Output of a DFT surrogate for real and hypothetical materials (not first-principles results):

According to ML-r2SCAN+rVV10, amorphous Ge17S49Te34 (remark: a learned potential made the glass) has a formation energy per atom of -0.08 eV/atom.
At the ML-r2SCAN+rVV10 level, amorphous Ti77Co23 oxynitride with 38% N (remark: a learned potential made the glass) shows a formation energy per atom of -2.26 eV/atom.
At the ML-r2SCAN+rVV10 level, melt-quenched amorphous C-Ti (7 at.% Ti, balance C, density 2.717 g/cm³) (remark: a learned potential made the glass) shows a formation energy per atom of 0.52 eV/atom.
At the ML-r²SCAN level, melt-quenched amorphous P-Fe-Si (34 at.% Fe and 21 at.% Si, balance P) (remark: a learned potential made the glass) shows a formation energy per atom of -0.19 eV/atom.
At the ML-r2SCAN+rVV10 level, melt-quenched amorphous HfTiON (33.9 at.% Hf, 2.2 at.% Ti, 47.3 at.% O and 16.6 at.% N) (remark: a learned potential made the glass) shows a formation energy per atom of -3.16 eV/atom.
At the ML-r2SCAN+rVV10 level, melt-quenched amorphous Ta-Si-Te (44 at.% Si and 6 at.% Te, balance Ta) (remark: a learned potential made the glass) shows a formation energy per atom of -0.21 eV/atom.
According to ML-r2SCAN+rVV10, a-Zr-B (15 at.% B, balance Zr, density 3.311 g/cm³) (remark: a learned potential made the glass) has a formation energy per atom of 0.22 eV/atom.
According to ML-r²SCAN, a-Fe-B-Al (36 at.% B and 12 at.% Al, balance Fe) (remark: a learned potential made the glass) has a formation energy per atom of -0.06 eV/atom.
According to ML-r2SCAN+rVV10, amorphous Sb28Ge8Se61Te3 (remark: a learned potential made the glass) has a formation energy per atom of -0.17 eV/atom.
According to ML-r²SCAN, a-Fe-Ni-Zr (32 at.% Ni and 8 at.% Zr, balance Fe) (remark: a learned potential made the glass) has a formation energy per atom of 0.02 eV/atom.
At the ML-r2SCAN+rVV10 level, amorphous Au81La10Ta9 oxide (remark: a learned potential made the glass) shows a formation energy per atom of -1.25 eV/atom.
At the ML-r2SCAN+rVV10 level, melt-quenched amorphous B-C-Ta (40 at.% C and 16 at.% Ta, balance B, density 2.651 g/cm³) (remark: a learned potential made the glass) shows a formation energy per atom of 0.15 eV/atom.
According to ML-r2SCAN+rVV10, melt-quenched amorphous lanthanum yttrium hafnium oxide (La0.76Y0.2Hf0.04O1.52) (remark: a learned potential made the glass) has a formation energy per atom of -3.69 eV/atom.
According to ML-r2SCAN+rVV10, amorphous Sn74W12Al10Zn4 oxide (remark: a learned potential made the glass) has a formation energy per atom of -1.92 eV/atom.
According to ML-r2SCAN+rVV10, melt-quenched amorphous Te-S-As (38 at.% S and 9 at.% As, balance Te) (remark: a learned potential made the glass) has a formation energy per atom of 0.10 eV/atom.
At the ML-r2SCAN+rVV10 level, amorphous Si76Ca18Y6 oxide (remark: a learned potential made the glass) shows a formation energy per atom of -3.10 eV/atom.
According to ML-r²SCAN, a-Fe-P-Co (20 at.% P and 14 at.% Co, balance Fe) (remark: a learned potential made the glass) has a formation energy per atom of -0.12 eV/atom.
At the ML-r2SCAN+rVV10 level, amorphous Zr59Cu41 oxide (remark: a learned potential made the glass) shows a formation energy per atom of -2.93 eV/atom.
According to ML-r2SCAN+rVV10, melt-quenched amorphous germanium tantalum titanium zirconium oxide (Ta/(Ge+Ta+Ti+Zr) = 0.3, Ti/(Ge+Ta+Ti+Zr) = 0.17, Zr/(Ge+Ta+Ti+Zr) = 0.08) (remark: a learned potential made the glass) has a formation energy per atom of -2.53 eV/atom.
According to ML-r2SCAN+rVV10, melt-quenched amorphous Te-Se-Zr (10 at.% Se and 5 at.% Zr, balance Te) (remark: a learned potential made the glass) has a formation energy per atom of 0.03 eV/atom.
According to ML-r2SCAN+rVV10, melt-quenched amorphous Ge-S-Se (38 at.% S and 13 at.% Se, balance Ge) (remark: a learned potential made the glass) has a formation energy per atom of -0.15 eV/atom.
According to ML-r2SCAN+rVV10, amorphous Ge43Si14Se43 (remark: a learned potential made the glass) has a formation energy per atom of -0.11 eV/atom.
At the ML-r2SCAN+rVV10 level, melt-quenched amorphous Se-Sb-Zr (36 at.% Sb and 17 at.% Zr, balance Se) (remark: a learned potential made the glass) shows a formation energy per atom of -0.51 eV/atom.
At the ML-r2SCAN+rVV10 level, melt-quenched amorphous tin magnesium hafnium oxide (Mg/(Sn+Mg+Hf) = 0.4, Hf/(Sn+Mg+Hf) = 0.16) (remark: a learned potential made the glass) shows a formation energy per atom of -2.50 eV/atom.